ML estimates for possibly hypothetical materials (not first-principles results):

[ML-r2SCAN+rVV10] amorphous Hf61W39 oxide (remark: a learned potential made the glass): formation energy per atom = -3.02 eV atom⁻¹
[ML-r2SCAN+rVV10 with HSE06 band edges] P-3m1 MgAl2C2(0001) on P-3m1 SrZn2As2(0001): valence band lineup (MgAl₂C₂ measured from SrZn₂As₂) = -0.31 eV
[ML-r2SCAN, quasi-harmonic to first order] B2 Mg1 Ru2 in P4/mbm, tetragonal: mean linear thermal expansion coefficient at 300 K from r2SCAN = 7.4 ×10⁻⁶ K⁻¹
[ML-r²SCAN] La3 Rh1 in Pnma, orthorhombic, neutral La vacancy, La-rich: defect formation enthalpy ΔHf = 1.77 eV
[ML-r2SCAN+rVV10] Au(111)/ML SnSe: unrelaxed interfacial cleavage energy = 0.89 J/m²
[ML-r²SCAN] Fe1 Ni1 Zr2 in Amm2, orthorhombic: estimated energy gap = 0.00 eV
[ML-HSE06] (1 0 0)-oriented Ba3 Bi3 La1 surface in P2₁/c, monoclinic, from the bulk band edges: ionization potential (IP) = 3.60 eV
[ML-r2SCAN+U] BiFeO3 in R3c (remark: without LO-TO splitting): highest-frequency Γ mode without LO–TO splitting = 667 1/cm
[ML-r²SCAN] In2PoAsRh2 in P2/m, (10-2) surface: WF = 4.34 eV
[ML-r²SCAN] B1 Ga1 Ir6 Y2 in Pm, monoclinic: plasma energy = 2.83 eV
[ML-r2SCAN+rVV10] Br2 Cs1 F2 K1 in I4mm, tetragonal, at 300 K: kL (no isotope scattering) = 0.73 W/m-K
[ML-r2SCAN+rVV10] CdSe in F-43m, temperature: 300: κL (avg., isotopically pure, 300 K, r2SCAN-BTE) = 7.3 W/m-K
[an ML model of a dielectric-dependent hybrid+SOC] NaTaO₃/SrSnO₃ interface (substrate: BaZr₀.₇₅Ti₀.₂₅O₃(001)) (remark: this method failed a lab check): valence band lineup (NaTaO₃ measured from SrSnO₃) = 0.60 eV
[ML-r²SCAN] Si₀.₆₂Mg₀.₂₉Sr₀.₀₉OxNy glass (N/(N+O) = 0.34) (remark: a learned potential made the glass): formation energy per atom = -2.29 eV atom⁻¹
[ML-r²SCAN] ZrO₂–Ru₃V interface, with 4.5 interfacial O atoms per nm² (remark: a learned potential made the glass; this method failed a lab check): effective work function (EWF) = 4.58 eV
[ML-r²SCAN] (0 0 1)-oriented La2 Nb1 O4 surface in P2/m, monoclinic: H₂O adsorption energy using the regularized-restored SCAN (r²SCAN) functional = -1.00 eV
[ML-r2SCAN with HSE06 band edges] Ag1 S2 Tm1 in P2₁2₁2₁, orthorhombic, Pd at the Tm position, in the growth that favours it most (remark: further charges may be stable): E_form (EF at midgap) = 0.70 eV
[ML-HSE06+SOC] InₓGa₁₋ₓP (x = 0.4375)/AlₓGa₁₋ₓAs (x = 0.4375) interface (substrate: GaAs(001)) (remark: this method failed a lab check): valence band lineup (In₀.₄₃₇₅Ga₀.₅₆₂₅P measured from Al₀.₄₃₇₅Ga₀.₅₆₂₅As) = -0.22 eV
[ML-r²SCAN] Ag2 Pd1 in Fm3̄m, cubic: shear modulus = 33.9 GPa
[ML-r²SCAN] (112̄0)-oriented In15 Pt2 Sr2 surface in R3̄m, rhombohedral: E_surf = 0.54 J/m²
[ML-r2SCAN+rVV10 with HSE06 band edges] FePt(100)/K₂O(111) interface, fit 2 (remark: this method failed a lab check): n-type Schottky barrier = 2.17 eV
[ML-HSE06] C13H13ClO2Ru in Cmm2: estimated energy gap = 3.96 eV
[ML-r2SCAN+rVV10] As3 Ge1 Ti4 in Pm3̄m, cubic: bulk modulus B0 = 126 GPa
[ML-r2SCAN+rVV10] gold(III) oxide in C2, monoclinic: ΔHf = -0.16 eV atom⁻¹